Estimates for ideal, clean interfaces

## iridium oxide (110) (P4₂/mnm)/BaCu₄S₃(010) (Cmcm) junction
ML-estimated r2SCAN+rVV10 results
remark: this method failed a lab check: work of separation
separation work: 1.04 J m⁻²